Estimated by a model fitted to DFT

At the ML-estimated r²SCAN+rVV10 level, cubic YNiBi(100) deposited on trirutile zinc antimonate (100) shows a work of separation of 2.46 J/m².

According to ML-estimated r²SCAN+rVV10, Cmcm ZrSi2(010) on Cmcm CrB(010) has a work of separation of 4.81 J/m².